| Crystal | Symmetry | Theory | Birefringence |
|---|---|---|---|
| Y2Mg8Ga3B3O20 | P-1 | ML-HSE | 0.026 |